Approximate values from a learned model.

Formula; Method; Remark; n-type Schottky barrier [eV]
interface between ErPt3 and CdS(10-10); ML-r²SCAN with HSE06 band edges; "this method failed a lab check; 4f levels left out"; 0.08